crystal, symmetry, system, theory, remark, result
"melt-quenched amorphous Ge–As–Se–S (67 at.% Ge, 5 at.% As, 14 at.% Se and 14 at.% S)", -, -, ML-r2SCAN+rVV10, a learned potential made the glass, formation energy 0.02 eV/atom
amorphous Ta54Si37Al9 oxide, -, -, ML-r2SCAN+rVV10, a learned potential made the glass, density 5.23 g/cm³
amorphous Sb22Ge3Se39S36, -, -, ML-r2SCAN+rVV10, a learned potential made the glass, density 4.12 g/cm³
Ca5In2As4, Cmce, -, ML-r²SCAN, -, bulk modulus 45.5 GPa
c-BN (110)/Pt2Sn3 interface, -, -, ML-r²SCAN, -, interface energy 3.65 J/m²
Ba-Ir-Sn compound Ba4Ir4Sn19, I-43m, (100) face, ML-r²SCAN, -, surface energy 0.69 J/m²
Sr2MgAl14Cr7Ag8, P4/mmm, (101) surface, ML-r²SCAN, -, work function 3.84 eV
In2PPb2AuSe5, I-4m2, -, ML-r2SCAN+rVV10, -, energy of formation -0.46 eV per atom
titanium gallium nitride Ti4GaN3, P4mm, -, ML-GGA-PBEsol, -, bulk modulus 218 GPa
LaScO3/Ba0.5Ca0.5HfO3 on SrSnO3(001), -, -, an ML model of a dielectric-dependent hybrid with spin–orbit coupling, this method failed a lab check, electron barrier from the first layer into the second -0.70 eV
CsLiThO3, Cmcm, "O migration by the vacancy mechanism, charge: -2, path: the easiest", ML-HSE06 on a learned potential's paths, -, migration barrier 0.64 eV
"Pna21 MgSiN2(010) on Cmc21 Si2N2O(100), fit 4", -, -, ML-r2SCAN+rVV10 with HSE06 band edges, -, valence offset (film less substrate) 0.91 eV
melt-quenched amorphous La-O-N (N/(N+O) = 0.44), -, -, ML-r2SCAN+rVV10, a learned potential made the glass, Young's modulus 64 GPa
LiMnPt2, P4/mmm, -, ML-r²SCAN, -, energy of formation -0.66 eV per atom
amorphous Cr55Si34Mg11 oxide, -, -, ML-r²SCAN, a learned potential made the glass, estimated gap with tail states 2.57 eV
gallium calcium chloride Ga2CaCl8, C2/c, -, ML-r2SCAN+rVV10, -, estimated band gap 4.92 eV